Estimates, from a fitted model

Columns: ML-estimated static dielectric constant ε_s; ML-estimated thermal conductivity κ [W/(cm K)]
Sr2NdNbO6 is 30.7, 0.0182
Sr3PbSb2O9 is 22.5, 0.0144
RhCo2TaO6 is 17.5, 0.0358
Li6Tb2Ge5Se16 is 11.6, 0.0096
BaCrMnO6 is 13.6, 0.0241
Sr5Nb2V2O15 is 17.0, 0.0131
tetragonal PbSn0.87Ti0.13O3 (P4mm) is 134, 0.0221
monoclinic Ca4DyAl3O10 (Cm) is 11.9, 0.0200
Al2PbS4 is 23.3, 0.0135
GdZn3P3 is 19.7, 0.0343
Ti2CdNiO6 is 21.5, 0.0298
Ca0.91Sr0.09MnO3 is 39.5, 0.0297
BeV2O6 is 9.9, 0.0434
CaC2IF9 is 3.75, 0.0146
Si3Bi2O9 is 9.0, 0.0241
Cs3C2I3Cl8 is 5.5, 0.00473
Mn0.6Y2.4TeO6 is 14.2, 0.0179
NiO2Rb is 8.9, 0.0345
Tb2MgIrO6 is 15.7, 0.0361
Ba1.9Sr0.1TbNbNd0.018O6.04 is 40.9, 0.0227
Ca2Ho0.97Eu0.03NbCe0.018O6.04 is 28.0, 0.0214
ZnH2 is 9.0, 0.0501
orthorhombic GdAlSe3 (Pnma) is 15.5, 0.0106
cubic Zn2Si (Fm-3m) is 20.2, 0.122